# Estimates from a network trained on simulations (not first-principles results)

ML-r2SCAN+U run on Ra6Tl3Bi4BSe3O27 [P21/c] finished: bulk elastic modulus = 87 GPa